Machine-learning estimates, not calculations

crystal  symmetry  system  method  remark  result
TiO2  -  F_O–V_O pair [+3], anatase  estimated r2SCAN  -  migration energy 1.31 eV
crystalline InGaZnO4, with Ga and Zn ordered in rows  -  1NN complex of the Li_Ga substitutional defect with one Ag atom in place of a host In atom  ML-HSE06  shallow levels aren't counted  transition level for -1/-2 relative to the VBM 1.21 eV
θ-Al2O3  C2/m  Se on O's site next to interstitial H  ML-HSE06  -  binding energy (positive if they attract) (Se_O(+2) + H_i(+1) → Se_O–H_i(+3)) -0.91 eV
zinc-blende GaAs  -  single O atom replacing As next to O at a site normally held by As  estimated HSE06  -  binding energy (positive if they attract) (between neutral defects) 1.29 eV
alpha-SnO  P4/nmm  1NN complex of substitutional Ga on the Sn site with Re occupying one Sn site  ML-HSE06  -  binding energy (Fermi level at the conduction band's bottom) 0.39 eV
ZnO  P63mc  migration of interstitial manganese, wurtzite, charge 0  surrogate r2SCAN  -  activation energy for migration 0.57 eV
wurtzite AlN  P63mc  Mn on Al's site next to P on N's site  ML-estimated HSE06  -  energy released by the reaction Mn_Al(+1) + P_N(0) → Mn_Al–P_N(+1) 1.07 eV
α-quartz SiO2  -  one Li atom in an interstitial position as a nearest neighbour of an extra Li atom between lattice sites  surrogate HSE06  shallow levels aren't counted  energy of the +2/0 transition below the conduction band bottom 2.81 eV
B1 MgO  -  Nb_Mg substitution beside Cu in place of one Mg atom  ML-HSE06  -  pair binding energy at total charge -1 0.37 eV
SiC  P63mc  Mn migration by the vacancy mechanism, 4H, on Si's site, paired with a vacancy of Si, charge 0  estimated r2SCAN  -  activation energy for migration 4.45 eV
HfO2  -  Br atom at an interstitial site with charge +3, monoclinic  ML-predicted r2SCAN  -  migration barrier 2.32 eV
wurtzite GaN  -  substitutional Mn on the Ga sublattice beside a Fe atom occupying a Ga site  ML-HSE06  shallow levels aren't counted  ε(+2/+1) referenced to the valence band edge 0.22 eV
monoclinic ZrO2  -  Fe at an interstitial site directly beside the Ba_Zr substitutional defect  ML-HSE06  shallow levels aren't counted  ε(+1/0) − E_V 2.15 eV
HfZrO4  Pc  interstitial Fe atoms with charge +3, ordered ferroelectric  estimated r2SCAN  -  migration barrier 2.47 eV
c-In2O3  -  F_i defect immediately neighbouring the P-on-O substitution  surrogate HSE06  shallow levels aren't counted  transition level above valence band (+2/0) 1.92 eV
β-Ga2O3  C2/m  Sc on Ga's site next to interstitial O  ML-estimated HSE06  -  energy gain upon Sc_Ga(0) + O_i(0) → Sc_Ga–O_i(0) 0.37 eV
Si3N4  P63/m  Cr_int carrying total charge +3, β-phase  estimated r2SCAN  -  long-range migration barrier 0.51 eV
diamond  -  interstitial Na adjacent to one Ga atom in place of a host C atom  estimated HSE06  -  binding energy (Fermi level at the valence band's top) 0.76 eV
zinc-blende InP  -  Li occupying one In site immediately neighbouring Cu at an interstitial site  estimated HSE06  shallow levels aren't counted  0/-1 level relative to the VBM 0.09 eV
Si  -  interstitial Br atoms in charge state -1, diamond-cubic  ML-predicted r2SCAN  -  kinetic barrier to long-range diffusion 1.14 eV
CaF2  Fm-3m  nearest-neighbour configuration of Co at an interstitial site and one Na atom in an interstitial position  ML-estimated HSE06  shallow levels aren't counted  +2/+1 ionization level above the VBM 6.54 eV
zinc-blende ZnS  F-43m  first-neighbour pair formed by an extra Fe atom between lattice sites and one Si atom in place of a host Zn atom  ML-predicted HSE06  -  association energy for Si_Zn(+2) + Fe_i(+2) → Si_Zn–Fe_i(+4) -1.7 eV
zinc-blende ZnSe  -  1NN complex of an extra C atom between lattice sites with Cl occupying one Se site  estimated HSE06  -  binding energy for Cl_Se(+1) + C_i(0) → Cl_Se–C_i(+1) 0.44 eV
Si2N2O  Cmc21  As on Si's site next to B on Si's site  ML-estimated HSE06  -  charge-neutral pair binding energy 4.24 eV